| Formula | Space group | System | Theory | Remark | Transition level above valence band (+1/0) [eV] |
|---|---|---|---|---|---|
| Se2SnZn | I-42d, no. 122 | substitutional Si on the Zn site | ML-r2SCAN with HSE06 band edges | further charges may be stable | 0.76 |
| NaRbS | P4/nmm, no. 129 | interstitial Na | ML-DD-RSH-CAM | further charges may be stable | 4.80 |